Properties predicted by machine learning for materials that may not exist:

With ML-r2SCAN, we obtain for Sc₂Mn₃Zn₂Ga₃Si₅Ru₅ (space group Amm2, no. 38) an interband ε2 (1 eV) of 27.7.
Calculations on BGa₂N₃ (space group Cc, no. 9) with ML-r2SCAN with spin–orbit coupling yield a r2SCAN gap with the coupling of 3.16 eV.